Estimated by a model fitted to DFT

Formula & Method & Remark & Work of separation [J/m²] \\
\hline
P-421m AgYTe2(001) on P2/c ScNbO4(010) & surrogate r2SCAN+rVV10 & - & 0.61 \\
TiIr3 (110) [Pm-3m] grown on AlGaN2 (100) [Pmc2_1] [wurtzite (11-20)] & surrogate r2SCAN+rVV10 & this method failed a lab check: work of separation & 2.57 \\
Ru (10-11) [P6_3/mmc] grown on CdP2 (110) [Pna2_1] & surrogate r2SCAN+rVV10 & this method failed a lab check: work of separation & 2.76 \\
CuFeO2 (01-12) [R-3m] grown on MoSe2 (0001) [P6_3/mmc] & surrogate r2SCAN+rVV10 & - & 0.48 \\
Fm-3m LiI(100) on I-4 ZnIn2Te4(100) & surrogate r2SCAN+rVV10 & - & 0.2 \\
Nb (111) [Im-3m] grown on CaO (100) [Fm-3m] & surrogate r2SCAN+rVV10 & this method failed a lab check: work of separation & 1.34 \\
Pd7Se4 (110) [P2_12_12] grown on YSi2 (10-11) [P6/mmm] & surrogate r2SCAN+rVV10 & - & 2.46 \\
Co2MnGa (100) [Fm-3m] grown on Sb2S3 (100) [Pnma] & surrogate r2SCAN+rVV10 & this method failed a lab check: work of separation & 2.04 \\
Ta2C (10-10) [P-3m1] grown on ZnCr2O4 (111) [Fd-3m] & surrogate r2SCAN+rVV10 & this method failed a lab check: work of separation & 3.57 \\
ZrSi (001) [Cmcm] grown on Rh (100) [Fm-3m] & surrogate r2SCAN+rVV10 & - & 4.9 \\
Er (0001) [P6_3/mmc] grown on SrMg2N2 (10-11) [P-3m1] & surrogate r2SCAN+rVV10 & this method failed a lab check: work of separation & 1.54 \\
YSi2 (10-11) [P6/mmm] grown on Ag (100) [Fm-3m] & surrogate r2SCAN+rVV10 & - & 1.68 \\
Pm-3m Cu3Au(100) on P6/mmm AlB2(0001) & surrogate r2SCAN+rVV10 & - & 3.61 \\
Ag2F (01-11) [P-3m1] grown on TbTe (100) [Fm-3m] & surrogate r2SCAN+rVV10 & - & 1.74 \\
ZrTe2 (0001) [P-3m1] grown on Ag2BaSnS4 (100) [I222] & surrogate r2SCAN+rVV10 & this method failed a lab check: work of separation & 0.25 \\
TmAu (110) [Pm-3m] grown on InGaAs2 (112) [P-4m2] [zincblende (110)] & surrogate r2SCAN+rVV10 & this method failed a lab check: work of separation & 1.81 \\